Surrogate-model predictions

At the ML-predicted HSE06 level, a single B atom replacing Si in the first coordination shell of the Ta_Si substitutional defect in 4H-SiC [P63mc] shows a complex binding energy with E_F at the conduction band's bottom of 0.04 eV.

At the ML-HSE06 level, the Ni_Hf-N_i pair in monoclinic HfO2 [P21/c] shows a binding energy for all-neutral constituents of 3.67 eV.